Approximate values: calculated results with some random noise added.

The approximate r2SCAN meta-GGA unrelaxed work of separation for a crystalline Ni3Ta gate on a-ZrO2, with 7 interfacial O atoms per nm² (remark: a learned potential made the glass) is about 3.7 J/m².
For largely disordered LaTa on amorphous Al2O3 with 2 O/nm² between them (remark: a learned potential made the glass), approximate r2SCAN meta-GGA gives the unrelaxed work of separation as 3.90 J/m².
The approximate r2SCAN meta-GGA unrelaxed work of separation for a largely disordered AgZr gate on a-ZrO2, with 4.5 interfacial O atoms per nm² (remark: a learned potential made the glass) is about 4.0 J/m².
If approximate r²SCAN+rVV10 is used for 1L-PtSe2 supported on IrTe2, the resulting unrelaxed work of separation is 0.48 J/m².
The short answer is that the approximate r2SCAN meta-GGA unrelaxed work of separation for a crystalline MoTiN2 gate on a-HfO2 (remark: a learned potential made the glass) is 2.41 J/m².
Method: approximate r2SCAN meta-GGA; property: unrelaxed work of separation; structure: a crystalline Nb3TiN4 gate on a-HfO2, with 2 interfacial O atoms per nm² (remark: a learned potential made the glass); value: about 3.5 J/m².
Using approximate r2SCAN meta-GGA, we find that the unrelaxed work of separation for a crystalline Pt3Al gate on a-HfO2, with 2 interfacial O atoms per nm² (remark: a learned potential made the glass) is about 2.71 J/m².
Q: What is the approximate r²SCAN+rVV10 unrelaxed work of separation for 1L-MoSe2 supported on Re (0001)? A: 1.60 J/m².
Note on a W3Re gate on a-HfSiO4 (remark: a learned potential made the glass): unrelaxed work of separation with approximate r2SCAN meta-GGA is about 1.7 J/m².
Based on approximate r²SCAN+rVV10, the unrelaxed work of separation for 1L-SnSe2 supported on WSi2 (110) (remark: the sheet didn't stay whole) is estimated at about 1.7 J/m².
Within the approximate r2SCAN meta-GGA approximation, the unrelaxed work of separation for a crystalline Al gate on a-HfSiO4 (remark: a learned potential made the glass) takes the value 0.8 J/m².
The approximate r²SCAN+rVV10 unrelaxed work of separation for 1L-SnS2 supported on TiS2 is 0.22 J/m².
Question: For 1L-Bi2Te3 supported on NiSi2 (111), what is the unrelaxed work of separation in approximate r²SCAN+rVV10? Answer: 0.7 J/m².
For a crystalline NbTiC2 gate on a-HfO2 (remark: a learned potential made the glass), approximate r2SCAN meta-GGA gives the unrelaxed work of separation as 1.58 J/m².
Approximate r2SCAN meta-GGA predicts the unrelaxed work of separation for a largely disordered Ba3Ru gate on a-Al2O3, with 4.5 interfacial O atoms per nm² (remark: a learned potential made the glass) to be about 2.06 J/m².
